| Crystal | Symmetry | Functional | Remark | Result |
|---|---|---|---|---|
| hexagonal YNiSb₃B | P6/mmm, hexagonal | ML-DFT (r2SCAN) | - | magnetization M 0.00 Bohr magnetons per atom |
| hexagonal LaSiGa | P6₃/mmc, hexagonal | ML-DFT (r2SCAN) | - | interband part of Im ε(ω) at a photon energy of 1 eV 40 |
| orthorhombic CrBi₂ | Cmcm, orthorhombic | ML-DFT (r2SCAN) | - | spectral reflectance R(λ) at 633 nm 60 % |
| orthorhombic Na₄PbO₄ | Cmcm, orthorhombic | ML-DFT (r2SCAN) | - | single-crystal elastic constant C13 35 GPa |
| Zn4SiP8 | I41/a | ML-DFT (r2SCAN) | - | hole effective mass along the c axis 0.7 m0 |
| tetragonal Rh₃PdPt₄ | I4/mmm, tetragonal | ML-DFT (r2SCAN) | - | g(E_F) 1.4 per eV per atom |
| hexagonal CrNiGa₂ | P6₃/mmc, hexagonal | ML-DFT (r2SCAN) | - | magnetization M 0.00 Bohr magnetons per atom |
| Mg2FeVO6 | R3 | ML-r2SCAN+U | - | ω_LO,max at Γ 782 cm-1 |
| rhombohedral Pr₂Co₁₄Al₃ | R-3m, rhombohedral | ML-DFT (r2SCAN) | probably metallic, and in good metals electrons carry most of the heat | minimum lattice thermal conductivity 1.0 W/mK |
| Tl4Ge2S5 | P-1 | ML-hybrid DFT (HSE06) | - | predicted direct gap E_g^dir 2.3 eV |
| tetragonal ZnBeSi₂As₄ | I-4, tetragonal | ML-DFT (r2SCAN) | - | highest shear-mode piezoelectric charge coefficient 2.3 pC/N |
| orthorhombic Li(PH₃)I | Cmc2₁, orthorhombic | ML-r2SCAN and r2SCAN+rVV10 | - | clamped-ion polarisability 10 Å³ per formula unit |